Estimates from a network trained on simulations for possibly hypothetical materials:

According to ML-r²SCAN, CoIrPd2 in P21/m has a states at Fermi level of 0.86 per eV per atom.

At the ML-r²SCAN level, Y2GaAuC in P4/mmm shows a states at Fermi level of 0.441 per eV per atom.

According to ML-r²SCAN, Mg3CoFe in Pmmn has a states at Fermi level of 0.431 per eV per atom.

According to ML-r²SCAN, Y2RuSn3 in R-3m has a states at Fermi level of 0.532 per eV per atom.